Calculated results with some random noise added

{"formula": "BN", "sg": "F-43m", "case": "Al migration by the interstitial mechanism, zinc-blende, charge +3", "xc": "approximate DFT (r2SCAN)", "migration energy (Em) for three-dimensional transport [eV]": 2.89}
{"formula": "tetragonal SnO", "sg": "P4/nmm, no. 129", "case": "diffusion of interstitial Sb, 1+ charge state", "xc": "approximate DFT (r2SCAN)", "Em in the (0 0 1) plane [eV]": 0.75}
{"formula": "zinc blende BAs", "sg": "F-43m, no. 216", "case": "diffusion of interstitial Ti, neutral charge state, unpaired electrons: 2", "xc": "approximate DFT (r2SCAN)", "migration energy (Em) for three-dimensional transport [eV]": 3.12}
{"formula": "ZnSe", "case": "diffusion of interstitial Ga, 1+ charge state", "xc": "approximate DFT (r2SCAN)", "migration energy (Em) for three-dimensional transport [eV]": 0.65}
{"formula": "garnet Y3Al5O12", "sg": "Ia-3d, no. 230", "case": "diffusion of interstitial Ru, 4+ charge state, unpaired electrons: 2", "xc": "approximate hybrid DFT (HSE06)", "remark": "In r2SCAN a form with the displaced host atom further from the guest, or the host further rearranged, lies up to 0.2 eV below the lowest compact form", "migration energy (Em) for three-dimensional transport [eV]": 1.68}
{"formula": "GaN", "case": "diffusion of interstitial H, 1+ charge state", "xc": "approximate hybrid DFT (HSE06)", "Em in the (0 0 1) plane [eV]": 1.32}
{"formula": "corundum Al2O3", "sg": "R-3c, no. 167", "case": "migration of the C_O–V_O pair, 2- charge state", "xc": "approximate hybrid DFT (HSE06)", "remark": "At the highest saddle the closed shell isn't the lowest electronic state", "migration energy (Em) for three-dimensional transport [eV]": 5.11}
{"formula": "bixbyite In2O3", "sg": "Ia-3, no. 206", "case": "diffusion of interstitial F, 1- charge state", "xc": "approximate DFT (r2SCAN)", "migration energy (Em) for three-dimensional transport [eV]": 1.64}
{"formula": "rhombohedral LaAlO3", "sg": "R-3c, no. 167", "case": "diffusion of interstitial Pt, 2+ charge state", "xc": "approximate hybrid DFT (HSE06)", "migration energy (Em) for three-dimensional transport [eV]": 3.91}
{"formula": "SiC", "sg": "P63mc", "case": "N migration by the vacancy mechanism, 4H, on Si's site, paired with a vacancy of Si, charge -2, unpaired electrons: 1", "xc": "approximate DFT (r2SCAN)", "Em in the (0 0 1) plane [eV]": 5.62}
{"formula": "Y2O3", "sg": "Ia-3", "case": "Ga migration by the interstitial mechanism, bixbyite, charge +1", "xc": "approximate DFT (r2SCAN)", "migration energy (Em) for three-dimensional transport [eV]": 0.89}
{"formula": "LiTaO3", "sg": "R3c", "case": "Zr migration by the interstitial mechanism, rhombohedral, charge +4", "xc": "approximate hybrid DFT (HSE06)", "remark": "The r2SCAN search in the smaller supercell gave a path whose top lies 0.2 eV above this path's highest saddle in that same cell; In r2SCAN the search met a form with two or more host atoms on other elements' sites, 1.7 eV under the path's top", "migration energy (Em) for three-dimensional transport [eV]": 4.74}
{"formula": "rutile TiO2", "sg": "P4_2/mnm, no. 136", "case": "diffusion of interstitial vanadium, 5+ charge state", "xc": "approximate DFT (r2SCAN)", "remark": "In r2SCAN a form with the displaced host atom further from the guest, or the host further rearranged, lies up to 0.3 eV below the lowest compact form", "migration energy along [0 0 1] [eV]": 0.19}
{"formula": "GaSb", "case": "diffusion of interstitial Ti, 1+ charge state, unpaired electrons: 3", "xc": "approximate DFT (r2SCAN)", "remark": "The search reached its limit of time before it had tried every likely hop, so a lower path is likelier than usual", "migration energy (Em) for three-dimensional transport [eV]": 1.24}
{"formula": "β-Si3N4", "sg": "P6_3/m, no. 176", "case": "diffusion of interstitial Sb, 1- charge state", "xc": "approximate DFT (r2SCAN)", "migration energy along [0 0 1] [eV]": 0.08}
{"formula": "TiC", "sg": "Fm-3m", "case": "F migration by the interstitial mechanism, rock-salt", "xc": "approximate DFT (r2SCAN)", "migration energy (Em) for three-dimensional transport [eV]": 4.87}
{"formula": "ZrSiO4", "sg": "I41/amd", "case": "Ru migration by the interstitial mechanism, zircon-type, charge +1, unpaired electrons: 1", "xc": "approximate DFT (r2SCAN)", "remark": "If the spin changes on the way, to 3 unpaired electrons, the barrier in r2SCAN could be as low as 1.00 eV; If the spin changes on the way, to 3 unpaired electrons, the barrier in HSE06 could be as low as 1.02 eV", "migration energy barrier E_mig (for transport at least along [0 0 1]) [eV]": 1.36}
{"formula": "InP", "case": "diffusion of interstitial vanadium, 2+ charge state, unpaired electrons: 3", "xc": "approximate DFT (r2SCAN)", "migration energy (Em) for three-dimensional transport [eV]": 1.23}
{"formula": "β-Ga2O3", "sg": "C2/m, no. 12", "case": "diffusion of interstitial Be, 2+ charge state", "xc": "approximate DFT (r2SCAN)", "migration energy along [0 1 0] [eV]": 0.89}